Machine-learning estimates, not calculations

- α-quartz SiO2 [P3221], one B atom in place of a host Si atom and one Hf atom in place of a host Si atom on neighbouring sites: estimated HSE06 pair binding energy (B_Si(0) + Hf_Si(0) → B_Si–Hf_Si(0)) 0.52 eV
- bixbyite Y2O3, single O interstitial directly beside Se at a site normally held by O: ML-HSE06 pair binding energy at total charge 0 1.67 eV
- cubic In2O3, S replacing an O atom next to a Zr atom occupying an In site: ML-HSE06 binding energy (positive if they attract) (Fermi level at the host's own trapped hole's level) -1.63 eV
- θ-Al2O3 [C2/m], one Y atom in place of a host Al atom and a single Y atom replacing Al side by side: ML-HSE06 (remark: shallow levels aren't counted) transition level above valence band (+1/0) 0.38 eV
- zinc-blende GaAs [F-43m], complex of Be replacing a Ga atom and a Te atom occupying an As site: ML-HSE06 binding energy (attraction positive) for Be_Ga(-1) + Te_As(+1) → Be_Ga–Te_As(0) 0.48 eV
- CdTe [F-43m], Cu hopping via vacancies, zinc-blende, on Cd's site, paired with a vacancy of Cd, charge -3: ML-r2SCAN activation energy for migration 1.26 eV
- zinc-blende ZnTe, As_int carrying total charge -1: estimated r2SCAN hopping barrier for long-range diffusion 0.58 eV
- bixbyite Sc2O3, nearest-neighbor pair of substitutional Te on the O sublattice and Te in place of one O atom: estimated HSE06 complex binding energy for total charge -2 1.06 eV
- c-BN, 1NN complex of Al substituting for B with substitutional S on the N site: ML-estimated HSE06 (remark: shallow levels aren't counted) transition level below conduction band (+1/-1) 0 eV
- SiC [P63mc], As_Si–V_Si complex [-1], 4H: surrogate r2SCAN migration barrier 3.74 eV
- AlN [P63mc], interstitial As atom in charge state +3, wurtzite: ML-estimated r2SCAN rate-limiting migration barrier 1.54 eV
- ZnS, W in interstitial configuration carrying total charge +3, zinc-blende: ML-estimated r2SCAN rate-limiting migration barrier 1.34 eV